Ag1 Hf1 La1 in P4/nmm was studied in ML-r²SCAN, where its G equals 24.5 GPa.
Al1 Ca1 Cu2 Ir1 Pd1 Sc4 in R-3m was studied in ML-r²SCAN, where its G equals 36.4 GPa.
Within ML-r²SCAN, Ga1 Ge2 Mg2 Y1 in Pmc21 is found to have a G of 32.4 GPa.
Within ML-r²SCAN, Ta4Nb12C15 in P3m1 is found to have a G of 200 GPa.
Within ML-r²SCAN, Al1 Cr5 in Cmmm is found to have a G of 114 GPa.
Within ML-r²SCAN, Al2 Be1 Pd1 Zr2 in R-3m is found to have a G of 79 GPa.
In5 La1 in Immm was studied in ML-r²SCAN+rVV10, where its G equals 21.1 GPa.
Within ML-r²SCAN+U, Ge1 O6 Sn4 in P-3m1 is found to have a G of 18.7 GPa.
Within ML-r²SCAN, Hf1 Pd2 V1 in I4/mmm is found to have a G of 60 GPa.
Within ML-r²SCAN, N1 Rh2 Sb1 in P-6m2 is found to have a G of 52 GPa.
calcium metaplumbate (CaPbO3) in Pnma was studied in ML-r²SCAN+U+rVV10, where its G equals 60 GPa.
SrS2O7 in Pa-3 was studied in ML-r²SCAN, where its G equals 10.4 GPa.
Within ML-PBEsol, Cu17 Fe10 in P6/mmm is found to have a G of 67 GPa.
Within ML-r²SCAN+rVV10, Co2 Se3 Y1 in P-3m1 is found to have a G of 37.4 GPa.
Ga4 Rh1 Zn1 in I4/mcm was studied in ML-r²SCAN, where its G equals 27.1 GPa.
Within ML-r²SCAN+rVV10, Ca1 O4 Pb1 in P-421m is found to have a G of 41.3 GPa.